At the ML-r²SCAN level, Ta2Sr2Zn in C2/c shows an E<sub>f</sub> of 0.1 eV per atom.
At the ML-r²SCAN level, monoclinic MgSrGe<sub>2</sub>S<sub>6</sub> in Cc shows an E<sub>f</sub> of -1.1 eV per atom.